Mg(0001) on a BeAl2O4(100) substrate by ML-r2SCAN+rVV10 (remark: this method failed a lab check) -> interface separation energy 1.41 J/m2
Hf(0001) on a C49-structured TiSi2(111) substrate by ML-r2SCAN+rVV10 (remark: this method failed a lab check) -> interface separation energy 3.85 J/m2
Al3Sc(111) on a B-terminated MgB2(10−14) substrate by ML-r2SCAN+rVV10 (remark: this method failed a lab check) -> interface separation energy 2.16 J/m2
Na(110) on an YTaO4(−111) substrate by ML-r2SCAN+rVV10 (remark: this method failed a lab check) -> interface separation energy 0.53 J/m2
Ni(001) on a RhSi(001) substrate by ML-r2SCAN+rVV10 (remark: this method failed a lab check) -> interface separation energy 4.02 J/m2
CoAl(110) on a Ti2N(111) substrate by ML-r2SCAN+rVV10 (remark: this method failed a lab check) -> interface separation energy 3.11 J/m2
La(111) on a β-gallia-structured Ga2O3(010) substrate by ML-r2SCAN+rVV10 (remark: this method failed a lab check) -> interface separation energy 3.09 J/m2
Pb(001) on a PtSi(111) substrate by ML-r2SCAN+rVV10 (remark: this method failed a lab check) -> interface separation energy 1.40 J/m2